1. PtSn2(110) deposited on Mo3Ge(111): ML-r2SCAN+rVV10 work function difference (PtSn2 minus Mo3Ge) 0.5 eV
2. tetragonal YSi2(101) deposited on NdSb(100): ML-r2SCAN+rVV10 work function difference (YSi2 minus NdSb) -0.3 eV
3. Pd7Se4(100) deposited on CoPt(001): ML-r2SCAN+rVV10 work function difference (Pd7Se4 minus CoPt) 0.3 eV
4. NbO(110) deposited on bcc W(110): ML-r2SCAN+rVV10 work function difference (NbO minus W) -2.4 eV
5. Fm-3m Au(100) on Im-3m Li(110): ML-r2SCAN+rVV10 work function difference (Au minus Li) 1.9 eV
6. Ir(111) deposited on CuSe2(010): ML-r2SCAN+rVV10 work function difference (Ir minus CuSe2) 0.4 eV
7. B13C2(0001) deposited on Sc5Ge3(0001): ML-r2SCAN+rVV10 work function difference (B13C2 minus Sc5Ge3) 2.4 eV
8. Pt2Si(101) deposited on Cu(100), fit 2: ML-r2SCAN+rVV10 work function difference (Pt2Si minus Cu) 0.4 eV